Learned estimates of DFT results for real and hypothetical materials

Si$_{3}$N$_{4}$(10$\bar{1}$0) [P31c]/SiO$_{2}$(10$\bar{1}$0) [P3$_{2}$21]; ML-r2SCAN+rVV10 with HSE06 band edges; ΔE$_{v}$ (Si$_{3}$N$_{4}$ relative to SiO$_{2}$): 2.47 eV
SrO(100) [Fm$\bar{3}$m]/BaTiO$_{3}$(010) [Amm2]; ML-r2SCAN+rVV10 with HSE06 band edges; ΔE$_{v}$ (SrO relative to BaTiO$_{3}$): 1.20 eV